Every entry in this file is a machine-learned estimate of what the listed functional would return, not a calculated or measured result. Some random noise has been added.

With the surrogate r²SCAN+rVV10 functional, the work of separation (relaxed separated slabs minus the joined interface, per unit area, with the impurity on its preferred side) for the Cu (111)/TaN-terminated ε-TaN-structured TaN (11-21) interface after the addition of 14.3 F atoms per square nanometre (remark: this method has passed no lab check, and failed one on pairs that react) works out to 0.7 J/m².
For a system consisting of an overlayer of Sr (001) on ZrC (001) with 1.88 ML of H at the buried interface (remark: not checked against measurements), the surrogate r²SCAN relaxed separation work (lower of the values for leaving the impurity on the film or on the substrate) is about 0.86 J/m².
Checked the surrogate HSE binding energy of the added interstitial for an extra Cr atom between lattice sites held at a cluster of two P substituted next to a vacancy in Ge (germanium) (remark: all defects neutral) and got about 3.74 eV.
At the surrogate HSE level, the pair binding energy (neutral pair from neutral constituents, energy released on pairing) for Zn_Ge-P_O in α-quartz germanium oxide (P3121) is 5.01 eV.
Surrogate r²SCAN segregation energy (best interface site versus semiconductor bulk, negative values favour pile-up) for a single Zn interstitial at the boundary between Si (001) and a film of RhSb (remark: an idealized interface): -1.76 eV.
The table lists the surrogate HSE binding energy (isolated defects minus complex) for neutral pair from neutral constituents for Bi on Se's site next to interstitial Ta in 2H-WSe2 (P63/mmc) as about 1.3 eV.
If you need the interface segregation energy (lowest-energy interface site minus semiconductor bulk site) for the vanadium interstitial at the boundary between Ge (001) and a film of Yb3Si5 (AlB2 type with ordered vacancies) (remark: an idealized interface), surrogate r²SCAN gives -1.6 eV.
Note on the B interstitial complexed with the Co interstitial in wurtzite OZn (P63mc): association energy for neutral pair from neutral constituents (energy cost of separating the pair) with surrogate HSE is 2.6 eV.
